Crystal & Space group & Functional & Remark & Result \\
\hline
tetragonal Sr₂Ir₄SbAs₃ & P4̄m2 & ML-r2SCAN & - & incompressibility K 136 GPa \\
YB₁₂ (100) [Fm3̄m]/AlN (112̄0) [P6₃mc] & - & ML-r2SCAN+rVV10 with HSE06 band edges & this method failed a lab check & hole barrier height 3.29 eV \\
Ag4Zn5Sr & Immm & ML-r2SCAN & - & reflectance at 450 nm 73.8 % \\
non-crystalline silicon aluminum oxynitride (Si₀.₆₆Al₀.₃₄O₁.₂₆₄N₀.₃₇₇) & - & ML-r2SCAN+rVV10 & a learned potential made the glass & avg. bond length 1.713 Å \\